Approximate values from a learned model (not first-principles results):

When the AgMgGaSe₃ (010) surface (Cm) is calculated with ML-r2SCAN+rVV10, the ionization energy is 5.82 eV.

When the (001) surface of Mg2HgRh6S12 (P21212) is calculated with ML-DFT (r2SCAN), the ionization energy is 5.20 eV.

We ran ML-DFT (r2SCAN) on the Ga₂Nb₆O₁₁ (0001) surface (P3̄m1) and found that its ionization energy is 4.74 eV.

We ran ML-r2SCAN+U on the Mn₅(HFeO₄)₂(FeO₄)₂·4H₂O (111̄) surface (C2/c) and found that its ionization energy is 5.78 eV.

When the GdLa₃Co₄O₁₂ (010) surface (Pm) is calculated with ML-r2SCAN+U, the ionization energy is 5.47 eV.

We ran ML-r2SCAN+rVV10 on the Ca₂La₂O₅ (110) surface (Cmce) and found that its ionization energy is 4.61 eV.

When the (110) surface of FeMn3Al8O16 (P-4m2) is calculated with ML-r2SCAN+U, the ionization energy is 4.50 eV.

When the Na₃VSe₄ (110) surface (Fdd2) is calculated with ML-r2SCAN+rVV10, the ionization energy is 4.95 eV.

We ran ML-r2SCAN+rVV10 on the La₂Te₂S (100) surface (Pnma) and found that its ionization energy is 5.46 eV.

We ran ML-DFT (r2SCAN) on the RaSr₃Zr₄O₁₂ (011) surface (Amm2) and found that its ionization energy is 5.18 eV.

When the La₆TaV₃O₂₂ (013̄) surface (P1̄) is calculated with ML-r2SCAN+rVV10, the ionization energy is 6.26 eV.

When the BaCaH₄ (001) surface (P4/nmm) is calculated with ML-DFT (r2SCAN), the ionization energy is 3.84 eV.

When the CsBiMoSe₅ (010) surface (Pmna) is calculated with ML-DFT (r2SCAN), the ionization energy is 4.91 eV.

When the Sr₂ZnO₃ (001) surface (Immm) is calculated with ML-r2SCAN+rVV10, the ionization energy is 3.17 eV.

We ran ML-DFT (r2SCAN) on the K₄Rb₂Mn₃I₁₂ (100) surface (Pbca) and found that its ionization energy is 5.71 eV.

When the SrB₂O₂(OH)₄ (100) surface (C2/c) is calculated with ML-DFT (r2SCAN), the ionization energy is 6.27 eV.

We ran ML-r2SCAN+rVV10 on the (110) surface of Rb2VSe3 (C2/m) and found that its ionization energy is 3.72 eV.

When the Bi₁₆Zr₇GeO₄₀ (010) surface (Cm) is calculated with ML-DFT (r2SCAN), the ionization energy is 5.55 eV.

We ran ML-DFT (r2SCAN) on the CuZnGaS₃ (102) surface (I2₁2₁2₁) and found that its ionization energy is 5.43 eV.

We ran ML-DFT (r2SCAN) on the SbNb₂B₃O₁₂ (103) surface (I4₁/amd) and found that its ionization energy is 7.55 eV.

We ran ML-DFT (r2SCAN) on the Ga₂GeO₅ (011) surface (Pbcm) and found that its ionization energy is 7.82 eV.

We ran ML-DFT (r2SCAN) on the Ca₃Ga₂N₄ (111) surface (C2/c) and found that its ionization energy is 3.28 eV.

When the Na₂Hf₃Te₇ (0001) surface (P6₃/m) is calculated with ML-r2SCAN+rVV10, the ionization energy is 3.47 eV.

When the K₃LiWO₅ (1̄12) surface (P1̄) is calculated with ML-DFT (r2SCAN), the ionization energy is 3.91 eV.

When the Y₂AlGa₂C₃N (001) surface (P2₁/m) is calculated with ML-DFT (r2SCAN), the ionization energy is 3.86 eV.

When the CaThN₂ (011̄8) surface (R3̄m) is calculated with ML-r2SCAN+rVV10, the ionization energy is 2.97 eV.

When the (100) surface of BaSO4 (I-42m) is calculated with ML-DFT (r2SCAN), the ionization energy is 7.01 eV.

When the Hf₂Sn₄Nb₂O₁₃ (101̄) surface (P1) is calculated with ML-r2SCAN+rVV10, the ionization energy is 5.23 eV.

We ran ML-DFT (r2SCAN) on the BaCaHfSiF₁₂ (110) surface (Aem2) and found that its ionization energy is 9.27 eV.

We ran ML-r2SCAN+rVV10 on the ZrSnTe₄ (010) surface (Cmc2₁) and found that its ionization energy is 4.75 eV.

We ran ML-r2SCAN+rVV10 on the Rb₂Ag₈Pb₅Mg₅S₂₀ (101̄) surface (C2) and found that its ionization energy is 5.14 eV.

We ran ML-DFT (r2SCAN) on the (001) surface of CuHgTeBr (Pmma) and found that its ionization energy is 5.40 eV.